Estimated by a model fitted to DFT

Within estimated r²SCAN+rVV10, a film of Bi2Ru2O7 (100) on ZrC (100) is found to have a work per unit area to separate the interface into two free surfaces of 2.12 J m-2.
Within estimated r²SCAN+rVV10, a film of LiPb (11-20) on Cr2O3 (0001) (remark: this method failed a lab check: work of separation) is found to have a work per unit area to separate the interface into two free surfaces of 2.11 J m-2.
a film of FeRh (111) on Ba2OTe (001) was studied in estimated r²SCAN+rVV10 (remark: this method failed a lab check: work of separation), where its work per unit area to separate the interface into two free surfaces equals 1.14 J m-2.
Within estimated r²SCAN+rVV10, a film of Ti5Si3 (10-10) on Th (110) is found to have a work per unit area to separate the interface into two free surfaces of 2.85 J m-2.
a film of Pd (111) on Ca2Ta2O7 (100) was studied in estimated r²SCAN+rVV10 (remark: this method failed a lab check: work of separation), where its work per unit area to separate the interface into two free surfaces equals 0.96 J m-2.
a film of FePt (101) on Fe3Al2Si4 (001) was studied in estimated r²SCAN+rVV10, where its work per unit area to separate the interface into two free surfaces equals 3.77 J m-2.
Within estimated r²SCAN+rVV10, Ru (0001) on rock salt-structured CaO (001) (remark: this method failed a lab check: a work of adhesion's change between two substrates) is found to have a reversible work per unit area to separate the interface into two free surfaces of 1.01 J m-2.
Within estimated r²SCAN+rVV10, Pmmn CrSBr(001) on P-31m BaSb2O6(11-20) is found to have a work per unit area to separate the interface into two free surfaces of 0.22 J m-2.
Within estimated r²SCAN+rVV10, a film of Ti5Si3 (0001) on Cu2SnTe3 (101) is found to have a work per unit area to separate the interface into two free surfaces of 2.63 J m-2.
Within estimated r²SCAN+rVV10, a film of KMnF3 (100) on Cu3TaTe4 (100) is found to have a work per unit area to separate the interface into two free surfaces of 0.68 J m-2.
Within estimated r²SCAN+rVV10, Pb (111) on monazite-structured LaPO4 (001) (remark: this method failed a lab check: a work of adhesion's change between two substrates) is found to have a reversible work per unit area to separate the interface into two free surfaces of 0.4 J m-2.
Fm-3m Rb2TeCl6(110) on Cmc21 K2S3(100) was studied in estimated r²SCAN+rVV10, where its work per unit area to separate the interface into two free surfaces equals 0.34 J m-2.
Within estimated r²SCAN+rVV10, a film of Pt (110) on Ta2B (001) is found to have a work per unit area to separate the interface into two free surfaces of 5.96 J m-2.
Within estimated r²SCAN+rVV10, NiAl (110) on rock salt-structured NaF (110) (remark: this method failed a lab check: a work of adhesion's change between two substrates) is found to have a reversible work per unit area to separate the interface into two free surfaces of 0.7 J m-2.
a film of Al (111) on CrO2 (110) was studied in estimated r²SCAN+rVV10, where its work per unit area to separate the interface into two free surfaces equals 2.68 J m-2.
Within estimated r²SCAN+rVV10, a film of ScPt (110) on Ta (110) is found to have a work per unit area to separate the interface into two free surfaces of 3.98 J m-2.
Within estimated r²SCAN+rVV10, a film of rock-salt NbN (100) on hexagonal CdS (11-20) (remark: this method failed a lab check: work of separation) is found to have a work per unit area to separate the interface into two free surfaces of 0.92 J m-2.
a film of Al5C3N (0001) on SnSb2Te4 (0001) was studied in estimated r²SCAN+rVV10, where its work per unit area to separate the interface into two free surfaces equals 0.38 J m-2.
a film of ScAs (100) on TiAl (001) was studied in estimated r²SCAN+rVV10, where its work per unit area to separate the interface into two free surfaces equals 3.71 J m-2.
a film of TaSi2 (0001) on BaSiF6 (11-20) was studied in estimated r²SCAN+rVV10 (remark: this method failed a lab check: work of separation), where its work per unit area to separate the interface into two free surfaces equals 0.64 J m-2.
a film of Nb3Te4 (10-10) on LiO (11-20) was studied in estimated r²SCAN+rVV10 (remark: this method failed a lab check: work of separation), where its work per unit area to separate the interface into two free surfaces equals 1.99 J m-2.
a film of LaZn (110) on Ta2Se (001) was studied in estimated r²SCAN+rVV10, where its work per unit area to separate the interface into two free surfaces equals 1.13 J m-2.
a film of Ti6O (0001) on ThN (100) was studied in estimated r²SCAN+rVV10, where its work per unit area to separate the interface into two free surfaces equals 2.73 J m-2.
Pmmn CrSBr(001) on I4/mmm Bi2O2Se(103) was studied in estimated r²SCAN+rVV10, where its work per unit area to separate the interface into two free surfaces equals 0.24 J m-2.
Within estimated r²SCAN+rVV10, a film of ZrSe3 (001) on KPrO2 (10-14) is found to have a work per unit area to separate the interface into two free surfaces of 0.58 J m-2.
a film of YSe (100) on BiSe2 (100) was studied in estimated r²SCAN+rVV10 (remark: this method failed a lab check: work of separation), where its work per unit area to separate the interface into two free surfaces equals 1.81 J m-2.
Within estimated r²SCAN+rVV10, a film of NdGa2 (0001) on Pd (110) is found to have a work per unit area to separate the interface into two free surfaces of 4.27 J m-2.
Within estimated r²SCAN+rVV10, a film of Pt3Ge (101) on Pd2Si (0001) is found to have a work per unit area to separate the interface into two free surfaces of 3.18 J m-2.
Within estimated r²SCAN+rVV10, a film of PtCoO2 (0001) on CsAuCl3 (001) (remark: this method failed a lab check: work of separation) is found to have a work per unit area to separate the interface into two free surfaces of 0.62 J m-2.
Within estimated r²SCAN+rVV10, Pm-3m ScAl3(100) on Fd-3m Fe3O4(100) is found to have a work per unit area to separate the interface into two free surfaces of 2.9 J m-2.
a film of MoO3 (100) on Ag2BaSnS4 (100) was studied in estimated r²SCAN+rVV10, where its work per unit area to separate the interface into two free surfaces equals 0.32 J m-2.
Within estimated r²SCAN+rVV10, a film of Re (10-10) on TaBO4 (110) (remark: this method failed a lab check: work of separation) is found to have a work per unit area to separate the interface into two free surfaces of 2.09 J m-2.